Approximate values from a learned model for materials that may not exist

We ran ML-HSE06 hybrid DFT on rhombohedral Ti3MnTaY3O14 (R-3m, no. 166) and found that its predicted energy band gap is 2.89 eV. We ran ML-HSE06 hybrid DFT on rhombohedral YTlSe2 (R-3m, no. 166) and found that its predicted energy band gap is 1.69 eV. We ran ML-HSE06 hybrid DFT on orthorhombic PtNi2Fe4Zr2Se6 (Ibam, no. 72) and found that its predicted energy band gap is 0.07 eV. We ran ML-HSE06 hybrid DFT on hexagonal ordered Al0.5Ga0.5Si2O5 (P6_322, no. 182) and found that its predicted energy band gap is 5.36 eV. When tetragonal VZnMg14O16 (P4/mmm, no. 123) is calculated with ML-HSE06 hybrid DFT, the predicted energy band gap is 2.81 eV. When cubic Al4BeS8 (F-43m, no. 216) is calculated with ML-HSE06 hybrid DFT, the predicted energy band gap is 0.00 eV. When monoclinic LaPb2Cl2F5 (C2/m, no. 12) is calculated with ML-HSE06 hybrid DFT, the predicted energy band gap is 5.16 eV. When tetragonal HfAl7Au8Te16 (I-4, no. 82) is calculated with ML-HSEsol, the predicted energy band gap is 0.09 eV. We ran ML-HSE06 hybrid DFT on rhombohedral Mo19S36 (R3, no. 146) and found that its predicted energy band gap is 1.03 eV. When triclinic Zr3Cr4O20 (P-1, no. 2) is calculated with ML-HSE06 hybrid DFT, the predicted energy band gap is 2.82 eV. When rhombohedral HoKTe2 (R-3m, no. 166) is calculated with ML-HSE06 hybrid DFT (remark: 4f levels left out), the predicted energy band gap is 1.93 eV. When tetragonal Sr3BaSbAsO (I4mm, no. 107) is calculated with ML-HSE06 hybrid DFT, the predicted energy band gap is 1.43 eV. We ran ML-HSE06+D3 on tetragonal In2ZnSiP4 (I-42m, no. 121) and found that its predicted energy band gap is 2.16 eV. We ran ML-HSE06 hybrid DFT on monoclinic ZnAgSrF6 (P2_1/c, no. 14) and found that its predicted energy band gap is 2.71 eV. We ran ML-HSE06 hybrid DFT on KFeCu5W2O12 (P2/c) and found that its predicted energy band gap is 1.20 eV. When orthorhombic Ni3CuO4 (Cmmm, no. 65) is calculated with ML-HSE06 hybrid DFT, the predicted energy band gap is 2.64 eV.